Approximate values: calculated results with some random noise added.

The approximate r²SCAN+rVV10 with HSE06 band edges electron barrier from AgI into KLaTe2 for rhombohedral KLaTe2(10-14) grown on γ-AgI(110) is 0.19 eV.
Density functional theory with approximate r²SCAN+rVV10 with HSE06 band edges puts the electron barrier from Ba3Nb2O8 into TiS3 for P21/m TiS3(10-1) on R-3m Ba3Nb2O8(01-12) at about -3.27 eV.
Going by approximate r²SCAN+rVV10 with HSE06 band edges, the electron barrier from Na2HgO2 into RbO for orthorhombic RbO(011) grown on tetragonal Na2HgO2(001) should be 2.48 eV.
We report the approximate r²SCAN+rVV10 with HSE06 band edges electron barrier from Pb2ZrTiO6 into Ca3PN for Pm-3m Ca3PN(110) on I4mm Pb2ZrTiO6(100) [perovskite (110)] as 0.02 eV.
Estimated electron barrier from Rb2P3 into AlInN2 for orthorhombic AlInN2(110) [wurtzite (10-10)] grown on orthorhombic Rb2P3(111) (approximate r²SCAN+rVV10 with HSE06 band edges): -0.2 eV.
If approximate r²SCAN+rVV10 with HSE06 band edges is used for tetragonal Ca4Sb2O(001) grown on orthorhombic calcium bromide (010), the resulting electron barrier from CaBr2 into Ca4Sb2O is about -0.9 eV.
Question: For trigonal GST(0001) grown on trigonal BaMg2Sb2(0001), what is the electron barrier from BaMg2Sb2 into Ge2Sb2Te5 in approximate r²SCAN+rVV10 with HSE06 band edges? Answer: -1.2 eV.
The approximate r²SCAN+rVV10 with HSE06 band edges data give the electron barrier from Ca2ZnN2 into LaOBr for tetragonal lanthanum oxybromide (001) grown on tetragonal Ca2ZnN2(001) as about -0.1 eV.
